MgFeCu₂ [P1, no. 1] / ML-r2SCAN meta-GGA / Poisson's ratio 0.320